compound & method & remark & work of interfacial separation [J/m2] \\
\hline
hexagonal aluminum diboride (10$\bar{1}$2) on cubic BaNbO$_3$(110) & ML-r2SCAN+rVV10 & this method failed a lab check & 1.96 \\
tetragonal copper dialuminide (101) on cubic silicon(100), coincidence cell 2 & ML-r2SCAN+rVV10 & this method failed a lab check & 2.13 \\
Fm-3m LaS(100) on Pbam PbZrO3(001) & ML-r2SCAN+rVV10 & this method failed a lab check & 1.77 \\
fcc copper(111) on antiferroelectric lead zirconate (001) & ML-r2SCAN+rVV10 & this method failed a lab check & 1.22 \\